Output of a DFT surrogate:

Compound; Space group; Functional; Remark; Result
a-Ga0.8Tb0.2O1.29N0.14 on 4H-SiC; -; ML-r2SCAN with hybrid band edges; "a learned potential made the glass; this method failed a lab check; 4f levels left out"; electron barrier -0.7 eV
junction between PbSn0.5Ti0.5O3 and SrTiO3 on a (001) SrTiO3 substrate; -; an ML model of a dielectric-dependent hybrid+SOC; this method failed a lab check; hole barrier from the first layer into the second 0.6 eV
Rb4V2O7; P212121; ML-r2SCAN; -; bulk modulus 29 GPa
P-3m1 Mg3Sb2(0001) on F-43m InP(110); -; ML-r2SCAN+rVV10 with HSE06 band edges; -; valence offset (film less substrate) 0.8 eV